crystal; space group; theory; solar absorptance of an opaque sample [%]
Ti3CrZn2; P-3m1; ML-DFT-r2SCAN; 44.8